{"compound": "IrLaSr2", "space_group": "No. 38", "method": "ML-r2SCAN", "Young's modulus E [GPa]": 32.1}